These calculated values have been blurred a little, so none is exact

- diamond (carbon), N–P defect pair (N_C–P_C): approximate HSE06 (+/0) CTL above the VBM 3.25 eV
- wurtzite gallium mononitride, Fe–Zn defect pair (Fe_Ga–Zn_Ga): approximate HSE06 acceptor ionization energy (0/−) 1.07 eV
- monoclinic hafnium(IV) oxide, N–Sr defect pair (N_O–Sr_Hf): approximate HSE06 (remark: N_O–Sr_Hf(0) has rearranged away from the named sites; the host may rearrange around N_O–Sr_Hf(0)) (2+/0) CTL above the VBM 1.97 eV
- cubic BAs (F-43m), Be on B's site next to a vacancy of B: approximate HSE06 acceptor ionization energy (0/−) 0.53 eV
- corundum (aluminum(III) oxide), Ca–H defect pair (Ca_Al–H_i): approximate HSE06 (2+/+) CTL above the VBM 0.61 eV
- cubic Sc2O3 (Ia-3), N on O's site next to Zr on Sc's site: approximate HSE06 (3+/2+) CTL above the VBM 1.1 eV
- ordered Hf0.5Zr0.5O2 (Pc), La–vacancy defect pair (La_Hf–Vac_O), compositionally ordered alloy: approximate HSE06 acceptor ionization energy (0/−) 4.5 eV
- zirconium(IV) silicate (ZrSiO4) (I41/amd), La substitutional on Zr: approximate HSE06 (+/0) CTL above the VBM -0.22 eV
- β-Ga2O3 (C2/m), Be on Ga's site next to Be on Ga's site: approximate HSE06 (remark: the host may rearrange around Be_Ga–Be_Ga(+2); the host may rearrange around Be_Ga–Be_Ga(+1)) (2+/+) CTL above the VBM 0.4 eV
- diamond cubic elemental silicon, P–H defect pair (P_Si–H_i): approximate HSE06 (2+/0) CTL above the VBM -0.37 eV
- m-zirconium(IV) oxide, N–N defect pair (N_O–N_O): approximate HSE06 (2+/+) CTL above the VBM 2.21 eV
- romarchite (tin(II) oxide), Ga substitutional on Sn: approximate HSE06 (+/0) CTL above the VBM -0.12 eV
- indium gallium zinc oxide (InGaZnO4) (P2/m), Hf–vacancy defect pair (Hf_In–Vac_Ga), compositionally ordered alloy: approximate HSE06 (remark: the host may rearrange around Hf_In–v_Ga(+1); Hf_In–v_Ga can rearrange into a lower defect) (+/−) CTL above the VBM 1.4 eV
- β-trisilicon tetranitride (P63/m), C–P defect pair (C_N–P_Si): approximate HSE06 (+/0) CTL above the VBM 0.68 eV
- tungstenite (tungsten(IV) sulfide) (P63/mmc), vacancy–H defect pair (Vac_W–H_i): approximate HSE06 acceptor ionization energy (0/−) 0.58 eV
- zinc-blende gallium monophosphide (F-43m), S–vacancy defect pair (S_P–Vac_P): approximate HSE06 (remark: the host may rearrange around S_P–v_P(0); S_P–v_P(-1) can rearrange into a lower defect; the host may rearrange around S_P–v_P(-1); S_P–v_P can rearrange into a lower defect) acceptor ionization energy (0/−) 0.88 eV
- 4H-carborundum (P63mc), B–B defect pair (B_C–B_Si): approximate HSE06 acceptor ionization energy (0/−) 1.49 eV
- Si2N2O (Cmc21), O on N's site next to a vacancy of Si: approximate HSE06 (remark: O_N–v_Si can rearrange into a lower defect) (−/2−) CTL above the VBM 3.35 eV
- rhombohedral LaAlO3 (R-3c), Ca on La's site next to interstitial H: approximate HSE06 (0/2−) CTL above the VBM 4.59 eV